Learned estimates of DFT results for possibly hypothetical materials (not calculations):

Within ML-DFT-r2SCAN, SrMg₂Al₃SiAu₇ (I4mm, tetragonal) is found to have a G-modulus of 29.9 GPa.
1L-ZrSe₂ on a MoSi₂(110) electrode was studied in ML-r2SCAN+rVV10, where its unrelaxed interfacial cleavage energy equals 0.90 J m⁻².
ZrP₁₄S₃O₂₁ (P3̄m1, trigonal) (temperature: 300) was studied in ML-r2SCAN+rVV10, where its κL (avg., isotopically pure, 300 K, r2SCAN-BTE) equals 1.87 W/mK.
Sn₄Au₂Ni (C2/m, monoclinic) was studied in ML-DFT-r2SCAN, where its G-modulus equals 31.9 GPa.
Within ML-DFT-r2SCAN, Ir₄Os₃Ru₃Re₂ (Amm2, orthorhombic) is found to have a G-modulus of 243 GPa.
In₂La₄Ge₃Sb₃Te₅ (Cmcm, orthorhombic) was studied in ML-DFT-HSE06, where its estimated bandgap energy equals 0.00 eV.
Mn in Al at 400 K was studied in ML-DFT-r2SCAN, where its GB segregation free energy equals -0.10 eV.
Within ML-HSE06+SOC, the In₀.₆₂₅Al₀.₃₇₅As₀.₇₅P₀.₂₅/Al₀.₅Ga₀.₅As₀.₃₇₅Sb₀.₆₂₅ heterojunction, pseudomorphic on GaSb(001) (remark: this method failed a lab check) is found to have a valence band offset of the first layer with respect to the second layer of -0.40 eV.
Within ML-DFT-r2SCAN, HgSnIn₂CdP₆ (I4̄, tetragonal) is found to have a G-modulus of 30.8 GPa.
Within ML-r2SCAN+rVV10 with HSE06 band edges, cubic CuBr(110) on a hexagonal CdBr₂(0001) [4H polytype] substrate is found to have a valence band offset of the film with respect to the substrate of 2.17 eV.
Within ML-DFT-r2SCAN, a neutral As vacancy in Sc6RhAs2 (P-62m) (As-rich) is found to have a formation energy E_f of 4.37 eV.
Within ML-DFT-r2SCAN, Y₃InN₄ (P4̄3m, cubic) (remark: without LO-TO splitting) is found to have a highest phonon wavenumber at q = 0 (without LO–TO splitting) of 564 cm-1.